Surrogate-model predictions

{"formula": "Al (110) (Fm-3m) on an YCuS₂ (001) (Pnma) substrate", "xc": "ML-r²SCAN+rVV10", "remark": "this method failed a lab check: work of separation", "work of separation W_sep [J m-2]": 0.74}
{"formula": "P6/mmm La10Si8O3(10-10) on R-3c ZnCO3(10-14)", "xc": "ML-r²SCAN+rVV10", "remark": "this method failed a lab check: work of separation", "work of separation W_sep [J m-2]": 1.19}
{"formula": "HfO₂ (111) (P2₁/c) on a BiOI (001) (P4/nmm) substrate", "xc": "ML-r²SCAN+rVV10", "work of separation W_sep [J m-2]": 0.26}
{"formula": "LaBi (100) (Fm-3m) on a Ge (110) (Fd-3m) substrate", "xc": "ML-r²SCAN+rVV10", "remark": "this method failed a lab check: work of separation", "work of separation W_sep [J m-2]": 1.2}
{"formula": "SrPd₂ (111) (Fd-3m) on a GdScO₃ (110) (Pnma) substrate", "xc": "ML-r²SCAN+rVV10", "remark": "this method failed a lab check: work of separation", "work of separation W_sep [J m-2]": 1.64}
{"formula": "TiC (100) (Fm-3m) on a LiI (100) (Fm-3m) substrate", "xc": "ML-r²SCAN+rVV10", "remark": "this method failed a lab check: work of separation", "work of separation W_sep [J m-2]": 0.32}
{"formula": "YSi₂ (10-11) (P6/mmm) on a SrO (100) (Fm-3m) substrate", "xc": "ML-r²SCAN+rVV10", "remark": "this method failed a lab check: work of separation", "work of separation W_sep [J m-2]": 0.73}
{"formula": "Pnnm Pd2B(010) on Fm-3m Co2MnSi(110)", "xc": "ML-r²SCAN+rVV10", "work of separation W_sep [J m-2]": 3.17}
{"formula": "Pnnm CrB4(100) on I-42d MgGeAs2(100)", "xc": "ML-r²SCAN+rVV10", "remark": "this method failed a lab check: work of separation", "work of separation W_sep [J m-2]": 3.16}
{"formula": "Pm-3m VTc(111) on P63/mmc Os(0001)", "xc": "ML-r²SCAN+rVV10", "work of separation W_sep [J m-2]": 5.4}
{"formula": "Cd (10-11) (P6₃/mmc) on a CuAu (101) (P4/mmm) substrate", "xc": "ML-r²SCAN+rVV10", "work of separation W_sep [J m-2]": 2.13}
{"formula": "TiAl(101) on Ta-ended TaN(10−11) (tungsten carbide structure)", "xc": "ML-r²SCAN+rVV10", "remark": "this method has passed no lab check, and failed one on pairs that react", "work of separation W_sep [J m-2]": 3.91}
{"formula": "P4/mcc NbTe4(100) on Pmn21 AgCd2GaS4(110)", "xc": "ML-r²SCAN+rVV10", "remark": "this method failed a lab check: work of separation", "work of separation W_sep [J m-2]": 0.34}
{"formula": "ZrH₂ (101) (I4/mmm) on a TbAs (100) (Fm-3m) substrate", "xc": "ML-r²SCAN+rVV10", "work of separation W_sep [J m-2]": 1.56}
{"formula": "LaZn (110) (Pm-3m) on a GdAlO₃ (001) (Pnma) substrate", "xc": "ML-r²SCAN+rVV10", "remark": "this method failed a lab check: work of separation", "work of separation W_sep [J m-2]": 1.47}
{"formula": "ScGe (010) (Cmcm) on an InGa₃N₄ (010) (Cm) [wurtzite (11-20)] substrate", "xc": "ML-r²SCAN+rVV10", "remark": "this method failed a lab check: work of separation", "work of separation W_sep [J m-2]": 2.87}
{"formula": "Pm (0001) (P6₃/mmc) on a PtSe₂ (0001) (P-3m1) substrate", "xc": "ML-r²SCAN+rVV10", "work of separation W_sep [J m-2]": 2.51}
{"formula": "Ti (10-10) (P6₃/mmc) on an YCu₅ (10-10) (P6/mmm) substrate", "xc": "ML-r²SCAN+rVV10", "work of separation W_sep [J m-2]": 3.51}
{"formula": "TaRu (110) (P4/mmm) on an AlN (10-10) (P6₃mc) substrate", "xc": "ML-r²SCAN+rVV10", "remark": "this method failed a lab check: work of separation", "work of separation W_sep [J m-2]": 2.81}
{"formula": "Pnnm FeAs2(001) on R-3 CaPdF6(01-12)", "xc": "ML-r²SCAN+rVV10", "work of separation W_sep [J m-2]": 2.52}
{"formula": "TbMg (111) (Pm-3m) on a TaGe₂ (10-11) (P6₂22) substrate", "xc": "ML-r²SCAN+rVV10", "work of separation W_sep [J m-2]": 2.82}
{"formula": "Sb (0001)/Ca-terminated CaTiO₃ (010) interface", "xc": "ML-r²SCAN+rVV10", "remark": "this method failed a lab check: a work of adhesion's change between two substrates", "work of separation W_sep [J m-2]": 0.4}
{"formula": "LaPb₃ (111) (Pm-3m) on a LaOF (101) (P4/nmm) substrate", "xc": "ML-r²SCAN+rVV10", "remark": "this method failed a lab check: work of separation", "work of separation W_sep [J m-2]": 0.76}
{"formula": "TiC (100) (Fm-3m) on a SbI₃ (0001) (R-3) substrate", "xc": "ML-r²SCAN+rVV10", "remark": "this method failed a lab check: work of separation", "work of separation W_sep [J m-2]": 0.4}